AuRh4Al3La4 (space group Fdd2) | ML-r²SCAN (remark: without LO-TO splitting) | ω_max(Γ) 303 cm⁻¹
Nb4Ge3 (space group I4/mcm) | ML-r²SCAN | B_0 183 GPa